Estimated by a model fitted to DFT

crystal, method, remark, work per unit area to separate the interface into two free surfaces [J/m2]
P4mm PbTiO3(100) on an I-42d CuPN2(101) substrate, ML-r²SCAN+rVV10, -, 1.52
Fm-3m LaS(100) on a R-3m TlSbTe2(10-14) substrate, ML-r²SCAN+rVV10, this method failed a lab check: work of separation, 1.43